Approximate values: calculated results with some random noise added.

Density functional theory with approximate HSE06 hybrid DFT puts the segregation energy from bulk Ge for Ga_Ge or Ga_Si at the Ge/Si0.25Ge0.75(001) heterointerface (1.59×10¹⁴/cm²) (remark: the alloy is an ordered stand-in) at about 0.0 eV.
If you need the barrier height for electrons going from In0.0625Ga0.9375As to Hg0.4375Zn0.5625S0.875Se0.0625Te0.0625 for the junction between InxGa1−xAs (x = 0.0625) and Hg0.4375Zn0.5625S0.875Se0.0625Te0.0625, (110) orientation, at the in-plane lattice constant of Ge (remark: this method failed a lab check: barrier for electrons), approximate HSE06 + SOC gives -0.8 eV.
Entry for interstitial H neighboring an Al-on-Zr substitution in HfZrO4 (Pc, no. 7, ordered alloy phase): approximate HSE06 hybrid DFT metastable E_CBM - E(0/-1) = about 0.6 eV.
Approximate r2SCAN meta-GGA predicts the segregation energy per point defect for a (20-21) grain boundary in ruthenium with carbon filling interstice 1 and sulfur replacing the host atom at the open site to be -1.55 eV.
The approximate HSE06 hybrid DFT value of the binding energy for neutral pair from neutral constituents (positive = bound) for a vacancy of Ge next to interstitial H in rutile GeO2 (P42/mnm) (remark: the host may rearrange around v_Ge–H_i(0); v_Ge–H_i can rearrange into a lower defect; v_Ge(0) can rearrange into a lower defect; the host may rearrange around v_Ge(0); v_Ge can rearrange into a lower defect) is 4.41 eV.
With exchange and correlation described by approximate r2SCAN meta-GGA, the segregation free energy at grain boundaries (ΔF_seg) for a solid solution of ruthenium in silver at a temperature of 450 K is about 0.1 eV.
With approximate PBE0, the E(+1/0) - E_VBM for Al on Y's site next to a vacancy of O in cubic Y2O3 (Ia-3) is about 4.90 eV.
Within approximate r2SCAN meta-GGA, the E(d = 5.91 Å) − E(nearest pair) for q = +3 (lowest found) for a Si-on-In substitution neighboring a P-on-In antisite in zincblende InP (F-43m, no. 216) comes to about -0.56 eV.
For a N-on-O substitution neighboring an Al-on-Zr substitution in HfZrO4 (Pc, no. 7, ordered alloy phase), approximate HSE06 hybrid DFT gives the binding energy for neutral pair from neutral constituents (positive = bound) as 2.08 eV.
What does approximate r2SCAN meta-GGA give for the segregation free energy at grain boundaries (ΔF_seg) of a solid solution of palladium in gold at a temperature of 750 K? about -0.2 eV.
Within the approximate HSE06 hybrid DFT approximation, the binding energy for Al_Si (q = +1) + C_N (q = +1) → (Al_Si-C_N) (q = +2) (positive = bound) for a C-on-N substitution neighboring an Al-on-Si substitution in sinoite (Si2N2O) (remark: the host may rearrange around Al_Si–C_N(+2)) takes the value 2.1 eV.
We consider As on Si's site next to F on C's site in 4H-SiC (P63mc), for which the approximate r2SCAN meta-GGA E(+2/+1) - E_VBM is about 1.31 eV.
Property: work of separation W_sep; system: an InN(10-10)/TiP2S6(100) junction; approximate r2SCAN+rVV10 value: 0.60 J/m^2.
This section concerns a GdVO4(100)/RbNdO2(0001) junction, whose work of separation W_sep in approximate r2SCAN+rVV10 is about 0.37 J/m^2.
Based on approximate HSE06 hybrid DFT, the binding energy for neutral pair from neutral constituents (positive = bound) for Ca on Hf's site next to Mg on Hf's site in monoclinic HfO2 (P21/c) (remark: the host may rearrange around Ca_Hf–Mg_Hf(0); the host may rearrange around Ca_Hf(0)) is estimated at about 0.77 eV.
Here the E(-1/-2) - E_VBM for a Li-on-Ga substitution neighboring an In-on-Ga substitution in monoclinic Ga2O3 is given by approximate HSE06 hybrid DFT as about 1.41 eV.
